ML-r2SCAN predicts that a crystalline Ru3MoN4 electrode on a-ZrO2, with 4.5 interfacial O atoms per nm² (remark: a learned potential made the glass; this method failed a lab check) has an effective work function of 5.05 eV.